# Output of a DFT surrogate for real and hypothetical materials (not calculations)

With ML-r2SCAN meta-GGA, we obtain for a (012)-oriented surface of Ti<sub>2</sub>Nb<sub>4</sub>RuAl [Pmmm] a work function of 3.86 eV.

With ML-r2SCAN meta-GGA, we obtain for a (10-11)-oriented surface of GdRu<sub>3</sub>B<sub>2</sub> [P6/mmm] a work function of 3.92 eV.

Calculations on the (112) surface of TaW6Mo5 [Immm] with ML-r2SCAN+rVV10 yield a work function of 4.70 eV.

With ML-r2SCAN meta-GGA, we obtain for a (211)-oriented surface of Sr<sub>4</sub>Bi<sub>3</sub> [I-43d] a work function of 3.12 eV.